At the ML-DFT-r2SCAN level, amorphous ZnO-Ga₂O₃-TiO₂ (25.8 mol% Ga₂O₃ and 7.5 mol% TiO₂, balance ZnO) (remark: a learned potential made the glass) shows a static dielectric constant of 12.9.